Approximate values from a learned model

- In2BeTe4 (space group I-4): ML-r2SCAN+rVV10 DOS effective mass md* of the conduction band 0.4 mₑ
- WMgTe3O12 (space group P2): ML-r2SCAN DOS effective mass md* of the conduction band 1.3 mₑ
- CuSF6 (space group P-1): ML-r2SCAN DOS effective mass md* of the conduction band 8 mₑ
- H4PF3 (space group Cmm2): ML-r2SCAN+rVV10 DOS effective mass md* of the conduction band 2.3 mₑ
- SmBr3 (space group P-3c1): ML-r2SCAN DOS effective mass md* of the conduction band 3 mₑ
- Ca2Ag3AsO6 (space group C2/m): ML-r2SCAN DOS effective mass md* of the conduction band 0.5 mₑ
- Ge7H7N3OS (space group P-1): ML-r2SCAN+rVV10 DOS effective mass md* of the conduction band 2.1 mₑ
- MnS2TeO8 (space group Cmmm): ML-r2SCAN+U DOS effective mass md* of the conduction band 3 mₑ
- GaIn3Ge4Te4 (space group P1): ML-r2SCAN DOS effective mass md* of the conduction band 0.10 mₑ
- B8H14N2O7 (space group P-1): ML-r2SCAN+rVV10 DOS effective mass md* of the conduction band 2.3 mₑ
- Cs3GeAsS4 (space group Cm): ML-r2SCAN DOS effective mass md* of the conduction band 2.2 mₑ
- Au2Rb4BrCl (space group P2/m): ML-r2SCAN+rVV10 DOS effective mass md* of the conduction band 0.9 mₑ
- BiPO4 (space group P2_1/c): ML-r2SCAN DOS effective mass md* of the conduction band 1.3 mₑ
- Mn2SrBr4 (space group C2/m): ML-r2SCAN+rVV10 DOS effective mass md* of the conduction band 2.3 mₑ
- Ca10(PO4)6Te (space group P-3): ML-r2SCAN DOS effective mass md* of the conduction band 1.0 mₑ
- Pu2MgBr6 (space group P-31m): ML-r2SCAN+rVV10 DOS effective mass md* of the conduction band 13 mₑ
- NpBaTe3Cl9 (space group I2_12_12_1): ML-r2SCAN+rVV10 DOS effective mass md* of the conduction band 5 mₑ
- Sr5Ti2N6 (space group P-1): ML-r2SCAN DOS effective mass md* of the conduction band 0.5 mₑ
- Sc2Zr2CaSrBaS10 (space group Pmc2_1): ML-r2SCAN+rVV10 DOS effective mass md* of the conduction band 0.9 mₑ
- OsAgPaRb2KCl12 (space group P-31c): ML-r2SCAN+rVV10 DOS effective mass md* of the conduction band 11 mₑ
- N16V12O39 (space group P1): ML-r2SCAN+U DOS effective mass md* of the conduction band 11 mₑ
- FeAl2BiO6 (space group R3): ML-r2SCAN DOS effective mass md* of the conduction band 20 mₑ
- CaHf(AsO4)2 (space group C2/m): ML-r2SCAN DOS effective mass md* of the conduction band 0.7 mₑ
- ScBi2YSe6 (space group P2_1/c): ML-r2SCAN DOS effective mass md* of the conduction band 1.6 mₑ